## Zn2GeSiP4 (I-4), N on Ge's site
ML-HSE06 results
remark: further charges may be stable
charge-state transition level (0/-) under the CBM: 0.61 eV

## Hf8ScAl3Pd16 (#160)
ML-r2SCAN results
D(E_F): 0.476 per eV per atom

## Bi4As2S3 (#164), point defect N(i)
ML-r2SCAN+rVV10, against HSE06's band edges results
depth of the defect's deepest level from the nearer band edge: 0.266 eV

## Mn2SiBIr2 (#189)
ML-r2SCAN results
imaginary part of the interband dielectric function at 0.75 eV: 30.0

## AuFeF10 (#2)
ML-r2SCAN+rVV10 results
C66: 12.0 GPa

## ScCo2Au6 (C2/m)
ML-r2SCAN results
imaginary part of the interband dielectric function at 1.25 eV: 34.8

## Y5V18Si3Ge (#47)
ML-r2SCAN results
imaginary part of the interband dielectric function at 1.5 eV: 29.9

## MgCrInCuF6 (#146)
ML-r2SCAN+U results
electron DOS effective mass: 1.47 m₀

## Pd2CuSb (#225)
ML-r2SCAN results
imaginary part of the interband dielectric function at 1.25 eV: 4.64

## MgNiO2 (P21)
ML-r2SCAN shifted to the HSE06 gap results
estimated blueshift of the absorption onset from the bandgap: 0.110 eV

## Ga3ZrF7 (#1)
ML-r2SCAN+rVV10 results
volume per atom: 16.4 Å³/atom

## Ba2Ir3CuP4 (#115)
ML-r2SCAN results
position of the lowest plasmon resonance: 15.0 eV

## Sc2PdGe3 (#25)
ML-r2SCAN results
DOS at the Fermi level (SOC included): 0.430 per eV per atom

## Fr2NaPuCl6 (#225)
ML-r2SCAN+U results
total magnetic moment per atom: 0.501 μB per atom

## Sr40Y24Ir3W (#12)
ML-r2SCAN+rVV10 results
remark: probably metallic, and in good metals electrons carry most of the heat
minimum lattice thermal conductivity: 0.305 W/m·K

## SrGdMnGaO6 (#4)
ML-r2SCAN+U results
volume per atom: 11.2 Å³/atom

## Ni3Se3SCl2O10 (P2/m)
ML-r2SCAN+U results
zero-point energy correction: 68.4 meV atom⁻¹

## AuInSnTe4 (#82)
ML-r2SCAN+rVV10 and r2SCAN results
unsigned hydrostatic piezo coefficient d_h: 0.00 pC/N

## Y6GeP2S3 (#12)
ML-r2SCAN results
solar absorptance of an opaque sample: 61.4 %

## Au2ScO4 (#15)
ML-r2SCAN results
longitudinal sound velocity: 4.79 km s⁻¹

## Ag3PdPt3 (I212121)
ML-r2SCAN results
σ_abs/V for a small spherical nanoparticle in water at λ = 700–1350 nm: 3.80 μm²/μm³

## AlSmO3 (#148)
ML-r2SCAN shifted to the HSE06 gap results
ideal solar conversion efficiency of a 0.5 micron thick PV cell without phonon-assisted absorption: 0.0 %

## Ti2Ni3Mg (P4/mmm)
ML-r2SCAN results
intensity reflection coefficient at 650 nm: 41.2 %

## P63/mmc Nd(0001) on R3m GeTe(11-20)
ML-r2SCAN+rVV10 results
shortest distance across the interface: 2.87 Å